Neural-network predictions for possibly hypothetical materials (not calculations).

With ML-hybrid DFT (HSE06), we obtain for tetragonal Rb2NbSCl5 (space group I4mm) a predicted bandgap energy of 2.82 eV.